Machine-learning estimates, not calculations

formula & space group & system & theory & E$_{b}$ (neutral pair from neutral constituents, > 0 is attractive) [eV] \\
\hline
β-Ga2O3 & C2/m & Nb on Ga's site next to a vacancy of O & ML-estimated HSE06 & 0.18 \\